Properties predicted by machine learning for possibly hypothetical materials.

Calculations on Ca2H2Te in I4/mmm with ML-r2SCAN+rVV10 yield an estimated energy band gap of 1.6 eV.
With ML-HSE06 with spin–orbit coupling, we obtain for the junction between InxGa1−xSb (x = 0.125) and GaAs1−xSbx (x = 0.9375) (substrate: GaSb(001)) (remark: this method failed a lab check) an electron barrier from In0.125Ga0.875Sb into GaAs0.0625Sb0.9375 of 0.0 eV.